ML-LDA gives Ga5Sc6 in P4_2/mnm, #136 a Young's modulus E of 119 GPa.
ML-LDA predicts that KSc2Hf5N8 in R-3m has a Young's modulus E of 338 GPa.